crystal	symmetry	theory	elastic constant (C12) [GPa]
Ca2Ni7	R-3m	ML-DFT (r2SCAN)	89
Ti2CoPdZn	P2_1/m	ML-DFT (r2SCAN)	121
MnCu12Zn3	P4/mmm	ML-DFT (r2SCAN)	125
LaMo3Te3	P63/m	ML-r²SCAN+rVV10	40
Y3ZrP3	I-43m	ML-DFT (r2SCAN)	54
Mn4Al18VNi12Rh3	R3	ML-DFT (r2SCAN)	103
CaLaSbSe	R3m	ML-r²SCAN+rVV10	29
Ca2Ni3Ge2	Pmma	ML-DFT (r2SCAN)	54
Ba3ZrV3	I-43m	ML-DFT (r2SCAN)	15
ZrMn6Se6	Imm2	ML-DFT (r2SCAN)	36
HfNbAl2	Pmmm	ML-DFT (r2SCAN)	125
HfTi2TaN4	P-6m2	ML-DFT (r2SCAN)	167